Machine-learning estimates, not calculations

HfO2 in Pca21, Ta on Hf's site next to interstitial K | ML-predicted HSE06 (remark: shallow levels aren't counted) | transition level below conduction band (-3/-4): 0.68 eV
3C-SiC in No. 216, Al(C)–Ge(Si) complex | ML-estimated HSE06 | binding energy (positive if they attract) (Al_C(+2) + Ge_Si(0) → Al_C–Ge_Si(+2)): 0.23 eV